Machine-learning estimates, not calculations

With ML-r2SCAN+rVV10, we obtain for Cr2AlC (0001) grown on YB6 (111) a W_sep of 4.5 J/m2.
With ML-r2SCAN+rVV10, we obtain for YB2 (10-10) grown on LiGa (111) a W_sep of 2.97 J/m2.
Calculations on Ni(111) on B-ended TiB2(0001) (aluminium diboride structure) with ML-r2SCAN+rVV10 (remark: this method has passed no lab check, and failed one on pairs that react) yield a W_sep of 5.3 J/m2.
With ML-r2SCAN+rVV10, we obtain for Ti3Ge (110) grown on MgSc2S4 (100) (remark: this method failed a lab check: work of separation) a W_sep of 1.38 J/m2.